Surrogate-model predictions

Calculations on trigonal Sb2Te(0001) covered by cubic Nb3Au(111) with ML-estimated r2SCAN+rVV10 yield a work of separation of 2.36 J/m².
Calculations on Co(0001) on Sc-ended ScB2(0001) (aluminium diboride structure) with ML-estimated r2SCAN+rVV10 (remark: this method has passed no lab check, and failed one on pairs that react) yield a work of separation of 4.04 J/m².